Cmc21 K2Se3(010) on P4/nmm NdOBr(001) by ML-r2SCAN+rVV10 (remark: this method failed a lab check) -> work of separation 0.29 J/m²